Output of a DFT surrogate for known or invented materials (not calculations):

According to ML-r2SCAN+rVV10, C2H2F5N3S (#15) has a static dielectric constant of 3.63.

According to ML-r2SCAN and HSE06, Bi4O5F2 (#4) has a static dielectric constant of 24.6.

According to ML-r2SCANh, Na6InF12 (#148) has a static dielectric constant of 6.27.

At the ML-r2SCAN and r2SCAN+rVV10 level, NaGe2AsSe3 (R-3m) shows a static dielectric constant of 16.6.

At the ML-r2SCAN meta-GGA level, UH2TeO2F4 (#31) shows a static dielectric constant of 10.3.

According to ML-r2SCAN+rVV10 and HSE06, ZnH20C9SN4O12 (#4) has a static dielectric constant of 4.43.

According to ML-r2SCAN meta-GGA, KLaP4O12 (#6) has a static dielectric constant of 6.8.

At the ML-r2SCANh level, K3Na8Mg6AgP8 (#99) shows a static dielectric constant of 13.3.

According to ML-r2SCAN0, Ba2P2O7 (P1) has a static dielectric constant of 8.1.

According to ML-r2SCAN meta-GGA, MgV2O6 (#12) has a static dielectric constant of 13.8.

At the ML-r2SCAN meta-GGA level, GaAsO4 (P3121) shows a static dielectric constant of 6.06.

At the ML-r2SCAN and PBEsol+U level, ZnBiSbO4 (#7) shows a static dielectric constant of 18.7.

According to ML-r2SCAN+rVV10 and HSE06, RuSBr2 (#71) has a static dielectric constant of 12.8.

According to ML-r2SCAN+D4, Cd2O(OH)2 (P-3m1) has a static dielectric constant of 9.7.

According to ML-r2SCAN meta-GGA, Y9In4Bi3O24 (#5) has a static dielectric constant of 18.2.

At the ML-r2SCAN meta-GGA level, Ca4BiAsO (#107) shows a static dielectric constant of 19.4.

At the ML-r2SCAN meta-GGA level, Zn8In2FeBO14 (#194) shows a static dielectric constant of 10.7.

At the ML-r2SCAN meta-GGA level, CaCr2S4 (#62) shows a static dielectric constant of 13.5.

According to ML-r2SCAN meta-GGA, Al4GeS4 (F-43m) has a static dielectric constant of 8.3.

At the ML-r2SCANh level, H7TaO6 (#146) shows a static dielectric constant of 8.6.

According to ML-r2SCAN+rVV10, K2SnTe2 (#36) has a static dielectric constant of 10.9.

According to ML-r2SCAN meta-GGA, SrAl2S4 (#70) has a static dielectric constant of 8.0.

According to ML-r2SCAN and r2SCAN+rVV10, K2Ag2SnSe4 (#13) has a static dielectric constant of 11.3.

According to ML-HSEsol, Ga2GeTe (#122) has a static dielectric constant of 15.3.

According to ML-r2SCAN and r2SCAN+rVV10, AlGeTe3 (#162) has a static dielectric constant of 14.1.

According to ML-r2SCAN meta-GGA, BaB7P12 (R-3) has a static dielectric constant of 12.5.

At the ML-r2SCAN and r2SCAN+rVV10 level, GeSiS3 (P-4b2) shows a static dielectric constant of 10.9.

At the ML-r2SCAN meta-GGA level, CaLa2O4 (#155) shows a static dielectric constant of 24.1.

At the ML-r2SCAN meta-GGA level, LaScO3 (R-3c) shows a static dielectric constant of 40.5.

At the ML-r2SCAN meta-GGA level, In3O4F (#31) shows a static dielectric constant of 12.4.

According to ML-r2SCAN meta-GGA, K2SiF6 (#164) has a static dielectric constant of 5.82.

According to ML-r2SCAN and r2SCAN+rVV10, ordered Al1.5Ga1.5Te3As (#8) has a static dielectric constant of 11.6.